# ML estimates for materials that may not exist

ML-DFT (r2SCAN) run on NiNb₂O₆ [C2/c, #15] finished: glass limit of κ_lat = 1.3 W m-1 K-1